Estimated by a model fitted to DFT

formula  space group  system  functional  E_bind (positive = bound) for (Mo(Hf)-H(i))^{••} from Mo(Hf)^{•} + H(i)^{•} [eV]
monoclinic HfO2  P21/c  Mo on Hf's site next to interstitial H  ML-HSE06  -0.19